1. Hf<sub>3</sub>MoS<sub>2</sub>(11-22) slab [P-3m1]: ML-r2SCAN specific surface energy 1.48 J/m2
2. KLiBeF<sub>4</sub> [P2<sub>1</sub>/m]: ML-HSE06 predicted band gap 9.82 eV
3. W<sub>2</sub>Te<sub>3</sub>(0001) slab [R-3]: ML-r2SCAN work function Φ 4.55 eV
4. Pd<sub>3</sub>AuZn<sub>4</sub> [P4/mmm]: ML-r2SCAN Drude plasma energy ħΩ_p 7.20 eV